Rh6Zr3Y2As6 in Cm by ML-hybrid DFT (HSE06) -> estimated band-gap energy 0.0 eV